Output of a DFT surrogate (not first-principles results):

crystal	method	remark	electron barrier [eV]
Fddd TiSi2(010) on R-3m BaTiF6(11-20)	ML-r2SCAN+rVV10 with HSE06 band edges	this method failed a lab check	0.53